Machine-learning estimates, not calculations

formula; functional; remark; work per unit area to separate the interface into two free surfaces [J/m2]
orthorhombic Cs2P3 (111) with a hexagonal Sr (10-10) overlayer; ML-predicted r2SCAN+rVV10; this method failed a lab check: work of separation; 0.5